Approximate values: calculated results with some random noise added.

The value we adopt for the approximate DFT-r2SCAN pair binding energy (positive means attraction) for (C_Si–V_Si) (q = -1) from C_Si (q = 0) + V_Si (q = -1) of the complex formed by a Si-site vacancy and C on the Si site in β-silicon nitride (remark: the host may rearrange around C_Si–v_Si(-1); C_Si–v_Si can rearrange into a lower defect; v_Si can rearrange into a lower defect) is 2.0 eV.
We report the approximate DFT-r2SCAN pair binding energy (positive means attraction) for (Cd_Ga–F_N) (q = +1) from Cd_Ga (q = -1) + F_N (q = +2) for the complex formed by F on the N site and Cd on the Ga site in wurtzite gallium nitride (P63mc) as 1.48 eV.
For the pair binding energy (positive means attraction) for (S_C–V_Si) (q = -2) from S_C (q = +1) + V_Si (q = -3) for the complex formed by a Si-site vacancy and S on the C site in 4H-silicon carbide (P63mc) (remark: S_C–v_Si can rearrange into a lower defect; v_Si can rearrange into a lower defect), the approximate DFT-r2SCAN value is 5.22 eV.
If you need the pair binding energy (positive means attraction) for (O_i–O_i) (q = +1) from O_i (q = 0) + O_i (q = +1) for the complex formed by an O self-interstitial and an O self-interstitial in α-alumina (R-3c), approximate PBE0 gives about 0.02 eV.
If you need the pair binding energy (positive means attraction) for (Hf_Zr–Ti_Zr) (q = -2) from Hf_Zr (q = 0) + Ti_Zr (q = -2) for the complex formed by Ti on the Zr site and Hf on the Zr site in monoclinic zirconia (P21/c), approximate DFT-r2SCAN gives about 0.10 eV.
Based on approximate DFT-r2SCAN, the pair binding energy (positive means attraction) for (Ag_Zn–F_O) (q = +1) from Ag_Zn (q = 0) + F_O (q = +1) for the complex formed by F on the O site and Ag on the Zn site in wurtzite zinc oxide (P63mc) is estimated at 0.4 eV.
The approximate DFT-r2SCAN result for the pair binding energy (positive means attraction) for (Sc_Hf–Cu_i) (q = -2) from Sc_Hf (q = -1) + Cu_i (q = -1) of the complex formed by an interstitial Cu atom and Sc on the Hf site in m-hafnium oxide is 0.00 eV.
Within the approximate PBE0 approximation, the pair binding energy (positive means attraction) for (N_O–Sr_Hf) (q = -2) from N_O (q = 0) + Sr_Hf (q = -2) for the complex formed by Sr on the Hf site and N on the O site in polar orthorhombic hafnium oxide (Pca21) takes the value about -0.08 eV.
Note that the approximate DFT-HSE06 pair binding energy (positive means attraction) for n-type limit, E_F = E_c for the complex formed by Zn on the Al site and Li on the Al site in 2H-aluminum nitride is about -1.7 eV.
For reference, the approximate PBE0 pair binding energy (positive means attraction) for (Y_Al–H_i) (q = -1) from Y_Al (q = 0) + H_i (q = -1) for the complex formed by an interstitial H atom and Y on the Al site in wurtzite aluminum nitride is about 0.47 eV.
